# ML estimates

BL AgC<sub>2</sub>S<sub>2</sub>O<sub>6</sub>F<sub>6</sub>; ML-r²SCAN+rVV10 (remark: this method failed a lab check); ideal work of separation 0.157 J m⁻²
Ba<sub>2</sub>Cu<sub>2</sub>PbSi (P2<sub>1</sub>); ML-r2SCAN; predicted band gap 0.00 eV